Machine-learned estimates follow: all values approximate what the named method would give, and none is a calculation or measurement. Some random noise has been added.

Question: For the Sc(Ga)-Li(Ga) associate in GaAs, what is the E_bind (> 0 is attractive) for neutral pair from neutral constituents in ML-HSE06? Answer: 0.9 eV.
The ML-r2SCAN data give the solute segregation energy (energy with the dopant at its preferred interface site less that with it in the semiconductor) for the V$_3$Si/SiGe(100) heterointerface hosting Sc at an interstitial site (remark: an idealized interface) as -2.10 eV.
This section concerns an interface holding S at a dose of 8.5e14 cm^-2 between Ni(111) and spinel-structured ZnAl$_2$O$_4$(001) (remark: this method failed a lab check: a work of adhesion's change between two substrates), whose film-substrate work of separation (including relaxation, with the impurity remaining on the surface where it is more stable) in ML-r2SCAN+rVV10 is 0.6 J m⁻².
Within ML-r2SCAN, the segregation energy per dopant atom for S on the Si sublattice placed at the ErSi (CrB type)-on-SiGe(100) interface (remark: an idealized interface) comes to about -5.18 eV.
The ML-HSE06 result for the binding energy (positive if they attract) (between neutral defects) of Ag at an interstitial site complexed with Ti replacing Ga (Ag<sub>i</sub>–Ti<sub>Ga</sub>) in zinc blende GaAs (F-43m) is about 0.90 eV.
Applied to carbon at an interstitial site complexed with a carbon substitutional on oxygen in zircon-type hafnium(IV) silicate, ML-HSE06 gives the E_bind (neutral pair from neutral constituents, isolated defects minus complex) as 4.03 eV.
The ML-r2SCAN segregation energy per atom (most stable interface position minus a position inside the semiconductor) for Ge substituting for Si placed at the Pt$_3$In-on-Si(110) interface (remark: an idealized interface) is 0.0 eV.
